Estimates from a network trained on simulations for real and hypothetical materials

interface of InAs with ZnCdS (Zn fraction 0.1875), pseudomorphic on AlP0.25Sb0.75(001); ML-HSE06 + spin-orbit coupling (remark: this method failed a lab check); Ec(Zn0.1875Cd0.8125S) - Ec(InAs) 0.41 eV